ML-r²SCAN predicts that a (10$\bar{1}$1)-oriented BaFr$_2$O$_9$Pb$_2$U surface [P$\bar{3}$m1, trigonal] has a surface energy per unit area of 0.70 J/m^2.
ML-r²SCAN gives the (10-10) surface of AlZrTe2 [P-3m1] a surface energy per unit area of 0.27 J/m^2.
ML-r²SCAN predicts that a (001)-oriented Mg$_4$N$_4$Si surface [Cmcm, orthorhombic] has a surface energy per unit area of 1.57 J/m^2.
ML-r²SCAN predicts that a (107)-oriented Cu$_8$Rh surface [I4/mmm, tetragonal] has a surface energy per unit area of 1.70 J/m^2.
ML-r2SCAN+U predicts that a (211)-oriented CaF$_6$U surface [Fm$\bar{3}$m, cubic] has a surface energy per unit area of 0.54 J/m^2.
ML-r2SCAN+rVV10 gives the (210) surface of K3BaHf2Mo2O12 [P-4m2] a surface energy per unit area of 1.42 J/m^2.
ML-r²SCAN predicts that a (001)-oriented CuAl2-type RhZr$_2$ surface has a surface energy per unit area of 1.89 J/m^2.
ML-r²SCAN predicts that the (111) surface of Mo2GeRhO6 [Cm] has a surface energy per unit area of 1.05 J/m^2.
ML-r²SCAN predicts that the (01-15) surface of Pt2Al3Cu [R3m] has a surface energy per unit area of 1.47 J/m^2.
ML-r²SCAN predicts that a (111)-oriented Mo$_4$RuV$_5$ surface [P4/mmm, tetragonal] has a surface energy per unit area of 3.17 J/m^2.
ML-r²SCAN gives the (121) surface of CaPtAl [Pnma] a surface energy per unit area of 1.08 J/m^2.
ML-r²SCAN gives a (105)-oriented Pd$_2$YZn$_2$ surface [I4/mmm, tetragonal] a surface energy per unit area of 1.24 J/m^2.
ML-r²SCAN predicts that the (001) surface of Hf4Pd [I4/mmm] has a surface energy per unit area of 1.69 J/m^2.
ML-r2SCAN+rVV10 predicts that a (113)-oriented surface of orthorhombic DyCoC2 [Amm2] has a surface energy per unit area of 2.08 J/m^2.
ML-r²SCAN gives a (301)-oriented HgLiPS$_4$ surface [I$\bar{4}$, tetragonal] a surface energy per unit area of 0.29 J/m^2.
ML-r2SCAN+rVV10 predicts that a (100)-oriented ordered In$_{0.5}$Ga$_{0.5}$As surface [Pna2$_1$, orthorhombic] has a surface energy per unit area of 0.67 J/m^2.